Estimated by a model fitted to DFT

K(110) on Re-ended ReB2(0001) (rhenium diboride structure) by estimated r2SCAN+rVV10 (remark: this method has passed no lab check, and failed one on pairs that react) => work of separation W_sep 1.1 J m-2
beryllium oxide (11−20) (wurtzite type) covered by Pt3Sn(111) by estimated r2SCAN+rVV10 (remark: this method failed a lab check: a work of adhesion's change between two substrates) => work of separation W_sep 0.58 J m-2
P63/mmc C(0001) on I4/mmm Gd2BiO2(001) by estimated r2SCAN+rVV10 => work of separation W_sep 1.32 J m-2
tetragonal titanium trialuminide (112) grown on orthorhombic germanium selenide (001) by estimated r2SCAN+rVV10 (remark: this method failed a lab check: work of separation) => work of separation W_sep 1.11 J m-2
orthorhombic Pt2Ge3(100) grown on tetragonal TaNi2(001) by estimated r2SCAN+rVV10 => work of separation W_sep 3.7 J m-2
P63/mmc Pm(0001) on P63/mmc Sc2O2S(0001) by estimated r2SCAN+rVV10 (remark: this method failed a lab check: work of separation) => work of separation W_sep 1.97 J m-2
cubic SrMg(110) grown on trigonal praseodymium oxysulfide (0001) by estimated r2SCAN+rVV10 (remark: this method failed a lab check: work of separation) => work of separation W_sep 0.83 J m-2
cubic YZn(100) grown on rhombohedral PtCoO2(0001) by estimated r2SCAN+rVV10 => work of separation W_sep 6.1 J m-2
hexagonal erbium(0001) grown on tungsten(110) (Im-3m) by estimated r2SCAN+rVV10 => work of separation W_sep 3.72 J m-2
cubic Co2MnGa(111) grown on hexagonal niobium nitride (10-11) by estimated r2SCAN+rVV10 => work of separation W_sep 4.28 J m-2
Fm-3m Cu(110) on I4/mmm NbPd3(112) by estimated r2SCAN+rVV10 => work of separation W_sep 3.54 J m-2
Im-3m Fe(100) on Fd-3m YNi2(100) by estimated r2SCAN+rVV10 => work of separation W_sep 3.45 J m-2
Pm-3m VRh3(111) on Im-3m Fe(111) by estimated r2SCAN+rVV10 => work of separation W_sep 4.29 J m-2
orthorhombic dicobalt silicide (100) grown on hexagonal chromium aluminum carbide (0001) by estimated r2SCAN+rVV10 => work of separation W_sep 5.16 J m-2
hexagonal hafnium(10-10) grown on hexagonal tungsten mononitride (0001) by estimated r2SCAN+rVV10 => work of separation W_sep 5.97 J m-2
Zr-terminated strontium zirconate (101) (orthorhombic perovskite type) covered by nickel(111) by estimated r2SCAN+rVV10 (remark: this method failed a lab check: a work of adhesion's change between two substrates) => work of separation W_sep 1.6 J m-2